Estimates from a network trained on simulations for known or invented materials.

ML-r2SCAN meta-GGA predicts that Ru2IrAu2 (I4/mmm) has a magnitude of the spin polarisation P at the Fermi energy of 1.8 %.
ML-r2SCAN+rVV10 gives a film of tetragonal SrO2(001) on cubic BaZrO3(100) a shortest distance across the interface of 2.25 Å.
ML-r2SCAN meta-GGA predicts that Ba3RuN3 (Cmcm) has an elastic modulus c44 of 26.0 GPa.
ML-r2SCAN meta-GGA predicts that Au4SrGeSb2 (Fmmm) has a minimum reflectance of the dip of 60.6 %.